Machine-learning estimates, not calculations

c-boron nitride, oxygen atom occupying a nitrogen lattice site neighboring a scandium atom occupying a boron lattice site by estimated HSE06 => binding energy (positive if they attract) (O_N(+1) + Sc_B(0) → O_N–Sc_B(+1)) 1.04 eV
α-alumina, titanium atom occupying an aluminum lattice site neighboring interstitial sodium by ML-predicted HSE06 => binding energy (positive if they attract) (between neutral defects) 2.69 eV
α-SnO in P4/nmm, N on O's site next to Zr on Sn's site by estimated HSE06 => binding energy (positive if they attract) (N_O(-1) + Zr_Sn(0) → N_O–Zr_Sn(-1)) -0.04 eV
2H-aluminum nitride, magnesium atom occupying an aluminum lattice site neighboring interstitial chlorine by ML-HSE06 => binding energy (positive if they attract) (Mg_Al(-1) + Cl_i(+1) → Mg_Al–Cl_i(0)) 1.12 eV
diamond cubic silicon in Fd-3m, No. 227, substitutional oxygen dopant neighboring a substitutional palladium dopant by ML-predicted HSE06 => binding energy (positive if they attract) (O_Si(+1) + Pd_Si(+1) → O_Si–Pd_Si(+2)) 1.55 eV
zinc-blende ZnSe in F-43m, No. 216, iodine atom occupying a selenium lattice site neighboring interstitial carbon by estimated HSE06 => binding energy (positive if they attract) (Fermi level at mid-gap) 0.19 eV
cassiterite (tin dioxide), aluminum atom occupying a tin lattice site neighboring a silicon atom occupying a tin lattice site by surrogate HSE06 => binding energy (positive if they attract) (Al_Sn(+1) + Si_Sn(+1) → Al_Sn–Si_Sn(+2)) 0.4 eV
zinc telluride in F-43m, No. 216, carbon atom occupying a tellurium lattice site neighboring a tin atom occupying a zinc lattice site by estimated HSE06 => binding energy (positive if they attract) (Fermi level at the valence band's top) 1.06 eV
cuprite cuprous oxide, sodium atom occupying a copper lattice site neighboring interstitial manganese by estimated HSE06 => binding energy (positive if they attract) (Na_Cu(0) + Mn_i(+2) → Na_Cu–Mn_i(+2)) 0.26 eV
molybdenite (molybdenum disulfide) in P6_3/mmc, No. 194, boron atom occupying a molybdenum lattice site neighboring a tantalum atom occupying a molybdenum lattice site by estimated HSE06 => binding energy (positive if they attract) (Fermi level at the valence band's top) 0.42 eV
polar orthorhombic hafnium oxide in Pca2_1, No. 29, aluminum atom occupying a hafnium lattice site neighboring interstitial beryllium by surrogate HSE06 => binding energy (positive if they attract) (Al_Hf(0) + Be_i(+2) → Al_Hf–Be_i(+2)) 0.67 eV
A-lanthanum oxide, rhenium atom occupying a lanthanum lattice site neighboring interstitial hydrogen by ML-estimated HSE06 => binding energy (positive if they attract) (Re_La(-2) + H_i(-1) → Re_La–H_i(-3)) 0.47 eV
IGZO in P2/m, No. 10, tantalum atom occupying a gallium lattice site neighboring interstitial lithium, an ordered alloy by ML-estimated HSE06 => binding energy (positive if they attract) (Ta_Ga(+2) + Li_i(+1) → Ta_Ga–Li_i(+3)) -0.56 eV
wurtzite gallium nitride, tungsten atom occupying a gallium lattice site neighboring interstitial lithium by estimated HSE06 => binding energy (positive if they attract) (W_Ga(0) + Li_i(+1) + e⁻ → W_Ga–Li_i(0)) 0.5 eV
wurtzite zinc oxide in P6_3mc, No. 186, sodium atom occupying a zinc lattice site neighboring a sodium atom occupying a zinc lattice site by estimated HSE06 => binding energy (positive if they attract) (Na_Zn(-1) + Na_Zn(-1) + h⁺ → Na_Zn–Na_Zn(-1)) -0.07 eV
cubic indium oxide, calcium atom occupying an indium lattice site neighboring interstitial carbon by estimated HSE06 => binding energy (positive if they attract) (Fermi level at the conduction band's bottom) 0.96 eV